Estimated by a model fitted to DFT

Task: estimate the surrogate r2SCAN+rVV10 result for Pnma YScO3(001) on P213 ZrOS(110).
Answer: ideal work of separation 2.06 J m⁻²

Q: What does surrogate r2SCAN+rVV10 give for Sr3GeO(100)/TiS3(001)?
A: The ideal work of separation is 1.36 J m⁻².

Q: What does surrogate r2SCAN+rVV10 give for AgCuS(010)/Ag2ZnSnS4(001)?
A: The ideal work of separation is 0.4 J m⁻².

Task: estimate the surrogate r2SCAN+rVV10 result for NaInSe2(10-14)/LaOBr(001).
Answer: ideal work of separation 0.44 J m⁻²

Task: estimate the surrogate r2SCAN+rVV10 result for MgPd(110)/tetragonal GeO2(101) (remark: this method failed a lab check: work of separation).
Answer: ideal work of separation 2.21 J m⁻²

Q: What does surrogate r2SCAN+rVV10 give for Pm-3m FeNi3(111) on R-3m B13C2(01-12)?
A: The ideal work of separation is 3.97 J m⁻².

Task: estimate the surrogate r2SCAN+rVV10 result for RbAlF4(100)/ZnGeN2(100).
Answer: ideal work of separation 1 J m⁻²

Task: estimate the surrogate r2SCAN+rVV10 result for Na3Sb(0001)/In4Te3(010).
Answer: ideal work of separation 0.34 J m⁻²

Task: estimate the surrogate r2SCAN+rVV10 result for Fm-3m Ag(110) on P6/mmm ScB2(11-20).
Answer: ideal work of separation 2.24 J m⁻²

Q: What does surrogate r2SCAN+rVV10 give for Pm-3m HfRu(100) on Pmc21 InGaN2(010) [wurtzite (10-10)] (remark: this method failed a lab check: work of separation)?
A: The ideal work of separation is 3.34 J m⁻².

Q: What does surrogate r2SCAN+rVV10 give for Pt2Ge3(100)/Pt2Si(101)?
A: The ideal work of separation is 2.63 J m⁻².

Q: What does surrogate r2SCAN+rVV10 give for Ti8C5(0001)/hexagonal GaN(10-10) (remark: this method failed a lab check: work of separation)?
A: The ideal work of separation is 4.05 J m⁻².

Q: What does surrogate r2SCAN+rVV10 give for TiB2(10-11)/Nb2GaC(0001)?
A: The ideal work of separation is 4.79 J m⁻².

Task: estimate the surrogate r2SCAN+rVV10 result for Na2Te(111)/SiO2(101) [I-42d].
Answer: ideal work of separation 1.43 J m⁻²

Q: What does surrogate r2SCAN+rVV10 give for NdCd(110)/Co2B(101)?
A: The ideal work of separation is 3.2 J m⁻².

Task: estimate the surrogate r2SCAN+rVV10 result for I4/mmm Pt2Si(101) on P-6m2 LiPd(10-10).
Answer: ideal work of separation 2.81 J m⁻²

Q: What does surrogate r2SCAN+rVV10 give for YPd3(100)/TaRu(101)?
A: The ideal work of separation is 4.08 J m⁻².

Task: estimate the surrogate r2SCAN+rVV10 result for β-W(110)/LaNi2(110).
Answer: ideal work of separation 4.02 J m⁻²

Task: estimate the surrogate r2SCAN+rVV10 result for SnTe(100)/CaF2(111).
Answer: ideal work of separation 0.25 J m⁻²

Task: estimate the surrogate r2SCAN+rVV10 result for HoTl(100)/ZnGa2O4(100) (remark: this method failed a lab check: work of separation).
Answer: ideal work of separation 4.22 J m⁻²

Task: estimate the surrogate r2SCAN+rVV10 result for Pbam PbZrO3(001) on Pm-3m RbGeI3(100).
Answer: ideal work of separation 0.6 J m⁻²

Task: estimate the surrogate r2SCAN+rVV10 result for Pm-3m YAg(100) on Pmmn Cu3Al(100).
Answer: ideal work of separation 2.76 J m⁻²

Task: estimate the surrogate r2SCAN+rVV10 result for YPt2(110)/KCl(110) (remark: this method failed a lab check: work of separation).
Answer: ideal work of separation 0.58 J m⁻²

Task: estimate the surrogate r2SCAN+rVV10 result for PdGe(011)/Nb2AlC(0001).
Answer: ideal work of separation 3.62 J m⁻²